Approximate values from a learned model for known or invented materials (not simulated directly):

ML-r2SCAN+rVV10 run on C6H6At2V2O (P-1) finished: energy separation to the next conduction band = 0.04 eV
ML-r2SCAN+rVV10 run on K6O2AtCl (#123) finished: DOS-weighted average phonon frequency ωav = 131 cm^-1
ML-r2SCAN+rVV10 run on cubic BaMoO3(111) on rhombohedral Ti8C5(01-12) finished: junction contact potential = 0.27 eV
ML-r²SCAN run on TiPdO4 (I41/amd) finished: Fröhlich coupling constant α for electrons = 0.99